Task: estimate the ML-DFT-r2SCAN result for KH<sub>3</sub>As<sub>2</sub>O<sub>6</sub> [P2<sub>1</sub>/c].
Answer: elastic constant (C44) 14.0 GPa

Task: estimate the ML-r2SCAN+rVV10 result for C<sub>16</sub>H<sub>28</sub>Br<sub>6</sub>MnN<sub>4</sub> [P-1].
Answer: elastic constant (C44) 9.1 GPa

Q: What does ML-DFT-r2SCAN give for Mg2HfLaRh4 [P4/mmm]?
A: The elastic constant (C44) is 47.6 GPa.

Q: What does ML-DFT-r2SCAN give for Y<sub>5</sub>In<sub>11</sub>O<sub>24</sub> [Fdd2]?
A: The elastic constant (C44) is 56.2 GPa.

Q: What does ML-DFT-r2SCAN give for FeZr<sub>2</sub>Te<sub>4</sub> [Cm]?
A: The elastic constant (C44) is 32.2 GPa.

Q: What does ML-DFT-r2SCAN give for Na<sub>2</sub>Te [C2]?
A: The elastic constant (C44) is 9.6 GPa.

Q: What does ML-r2SCAN+U give for SrCo2(PO4)2 [R-3]?
A: The elastic constant (C44) is 43.3 GPa.

Task: estimate the ML-DFT-r2SCAN result for Dy2Mg12Ga5 [R-3m].
Answer: elastic constant (C44) 30.0 GPa

Task: estimate the ML-DFT-r2SCAN result for GeRhO<sub>4</sub> [P2<sub>1</sub>/c].
Answer: elastic constant (C44) 155.6 GPa

Task: estimate the ML-DFT-r2SCAN result for Sc<sub>3</sub>AuBi<sub>3</sub> [Pnma].
Answer: elastic constant (C44) 30.0 GPa

Task: estimate the ML-DFT-r2SCAN result for Sn<sub>2</sub>Si [Cmc2<sub>1</sub>].
Answer: elastic constant (C44) 32.4 GPa

Q: What does ML-DFT-r2SCAN give for Ti<sub>8</sub>Al<sub>4</sub>La<sub>3</sub>O [P-3m1]?
A: The elastic constant (C44) is 43.2 GPa.

Q: What does ML-DFT-r2SCAN give for Ca2ScGaO5 [Imma]?
A: The elastic constant (C44) is 74.2 GPa.

Task: estimate the ML-DFT-r2SCAN result for Eu<sub>2</sub>CuAl<sub>2</sub> [C2/m].
Answer: elastic constant (C44) 31.1 GPa

Q: What does ML-DFT-r2SCAN give for Ba<sub>2</sub>Ru<sub>3</sub>Si [R-3m]?
A: The elastic constant (C44) is 18.6 GPa.

Task: estimate the ML-r2SCAN+rVV10 result for Ba<sub>2</sub>SrCaSe<sub>4</sub> [P-1].
Answer: elastic constant (C44) 32.9 GPa